an ML model of the study of adsorption in HSE06 (starting from r2SCAN's structures) gives trigonal GeO6PrSb(0001) [#149] an adsorption energy of H by HSE06 of 0.6 eV.